Values estimated by a neural network for materials that may not exist (not simulated directly).

At the ML-r2SCAN+rVV10 with HSE06 band edges level, cubic VN(100) on olivine-type BeAl$_{2}$O$_{4}$(100) (remark: this method failed a lab check) shows a Φ$_{Bn}$ of 4.81 eV.
According to ML-DFT-r2SCAN, the (111) surface plane of ZrV$_{5}$C$_{3}$ in C2/m has a workfunction of 3.81 eV.
At the ML-DFT-HSE06 level, strontium incorporated on the silver sublattice ($\mathrm{Sr_{Ag}}$) in Ag$_{2}$CdSiTe$_{4}$ in I-42m (remark: further charges may be stable) shows a (0/+) donor level above the valence band of 1.10 eV.
At the ML-r2SCAN+rVV10 level, the (100) surface plane of Ga$_{2}$PoSe$_{2}$ in I4$_{1}$md shows an E$_{vac}$ − E$_{VBM}$ of 5.39 eV.
At the ML-DFT-r2SCAN level, sodium lanthanum titanate (NaLaTi$_{2}$O$_{6}$) in I4mm shows an ion-clamped dielectric constant (r²SCAN) of 5.36.
According to ML-DFT-r2SCAN, the (021) surface plane of vanadium(IV) carbide (VC) in Pnma has a workfunction of 4.17 eV.
At the ML-DFT-r2SCAN level, a neutral germanium vacancy ($\mathrm{V_{Ge}}$) in SnGeC in Cmmm (under germanium-rich conditions) shows a formation enthalpy of 1.89 eV.
At the ML-DFT-r2SCAN level, TaCu2SmBa2O8 in P4/mmm, No. 123 (remark: without LO-TO splitting) shows a highest optical phonon frequency at Γ of 738 1/cm.
According to ML-DFT-HSE06, AgAuGa2O4 in P-6m2 has an optical dielectric constant of 5.76.
According to ML-r2SCAN+rVV10, the (10-1) surface plane of CsSnTe$_{3}$ in P2$_{1}$ has an E$_{vac}$ − E$_{VBM}$ of 4.39 eV.
According to ML-r2SCAN with HSE06 band edges, iron incorporated on the hafnium sublattice ($\mathrm{Fe_{Hf}}$) in ferroelectric orthorhombic hafnium(IV) oxide (remark: further charges may be stable) has an acceptor ionization energy (-/0) of 1.24 eV.
According to an ML model of a dielectric-dependent hybrid + spin-orbit coupling, Ba0.5Sr0.5HfO3/K0.5Na0.5Ta0.25Nb0.75O3 on BiGa0.75Sc0.25O3(001) (remark: this method failed a lab check) has a CBO (second layer − the first layer) of -2.50 eV.
According to ML-r2SCAN+rVV10, Na6Mg6Sc2Al5In3N16 in P31m has a modulus of rigidity of 70 GPa.
According to ML-DFT-HSE06, potassium iron disulfide (KFeS$_{2}$) in Immm has an optical dielectric constant of 4.66.
At the ML-r2SCAN with hybrid band edges level, the Ho$_{0.7}$Si$_{0.3}$O$_{1.65}$/InGaAs$_{2}$ heterojunction (remark: a learned potential made the glass; this method failed a lab check; 4f levels left out) shows a conduction band offset (barrier for electrons) of 3.18 eV.
At the ML-r2SCAN with HSE06's shift level, amorphous In$_{2}$O$_{3}$-Al$_{2}$O$_{3}$-WO$_{3}$-ZnO (12.4 mol% WO$_{3}$, 11.5 mol% Al$_{2}$O$_{3}$ and 10.6 mol% ZnO, balance In$_{2}$O$_{3}$) (remark: a learned potential made the glass; this method failed a lab check) shows a predicted optical band gap E$_{g}$ from the Tauc plot of 2.79 eV.